Machine-learning estimates, not calculations

trigonal GeO2 (10-11) on Sr4P2O (001) by ML-estimated r2SCAN+rVV10 => W_sep 1.8 J m⁻²